ML-DD-RSH-CAM gives the point defect Vac_Cd in CuCdGaS3 in I-42d, No. 122 (remark: further charges may be stable) a transition level above valence band (0/-1) of 0.81 eV.
ML-r²SCAN+U gives MgNbO3 in C2/c, No. 15 a mean electron mass of 3.5 electron masses.
ML-DFT (r2SCAN) gives BaTiOF4 in Pbcm, No. 57 (remark: without LO-TO splitting) a top optical phonon of 835 cm⁻¹.
ML-r²SCANh predicts that Sr2SnSiN4 in P4_2/mcm, No. 132 (remark: without LO-TO splitting) has a top optical phonon of 922 cm⁻¹.
ML-r²SCAN+rVV10 gives Cmcm CrB(021) on P-4m2 AlInAs2(112) [zincblende (110)] (remark: this method failed a lab check) a work of separation of 2.58 J/m².
ML-r²SCAN+U predicts that O and Cu on each other's sites in Cu2PdO2 in P2/m (charge: 0) has an energy to exchange two nearby atoms of 3.72 eV.
ML-r²SCAN+rVV10 with HSE06 band edges gives the point defect Co_i in CoIr2S4 in Fd-3m, No. 227 (at the chemical potential limit most favorable to the defect) (remark: further charges may be stable) a formation energy with Fermi level in mid gap of 2.27 eV.
ML-DFT (r2SCAN) predicts that amorphous SiO2/HfO2 with an oxide layer of 75% Sn and 25% Tm (remark: a learned potential made the glass; this method failed a lab check; the HfO2 is largely crystalline) has a threshold shift of -0.065 V.
ML-RPBE predicts that the (110) surface of Sr2Au3Zn5 in Ibam has an adsorption energy of H by RPBE of 0.02 eV.
ML-DFT (r2SCAN) predicts that Mn2AlP3Se8 in R-3m has a shear modulus of 16.9 GPa.
ML-r²SCAN with hybrid band edges predicts that an a-Hf0.5Y0.5O1.5N0.17/GaN gate stack (remark: a learned potential made the glass; this method failed a lab check) has an electron barrier of 1.53 eV.
ML-r²SCAN+rVV10 predicts that bilayer BaHCl (remark: this method failed a lab check) has a work of separation of 0.350 J/m².
ML-DFT (r2SCAN) predicts that a-SiNH (atomic ratio Si:N:H = 27:41:32, 2.062 g/cm3) (remark: a learned potential made the glass) has a static dielectric constant of 5.36.
ML-r²SCAN+rVV10 gives CSeS4N4 in C2/m, No. 12 a hole mass of 2.51 m_e.
ML-r²SCAN+rVV10 gives BiOI in C2, No. 5 a mean electron mass of 0.44 electron masses.
ML-r²SCAN and r²SCAN+rVV10 predicts that Ba2ZnBiP in P2_1/m, No. 11 has a static permittivity of 19.1.